{"formula": "triclinic V3O5", "sg": "P1", "xc": "ML-r2SCAN shifted to the HSE06 gap", "birefringence at 589 nm": 0.79}
{"formula": "monoclinic Lu3LaS6", "sg": "P2_1/m", "xc": "ML-r2SCAN+rVV10 shifted to the HSE06 gap", "birefringence at 589 nm": 0.035}
{"formula": "monoclinic B5H7NO", "sg": "P2_1/c", "xc": "ML-r2SCAN+rVV10 shifted to the HSE06 gap", "birefringence at 589 nm": 0.124}
{"formula": "monoclinic Co2Mg4TbK2H19", "sg": "P2_1", "xc": "ML-r2SCAN shifted to the HSE06 gap", "birefringence at 589 nm": 0.029}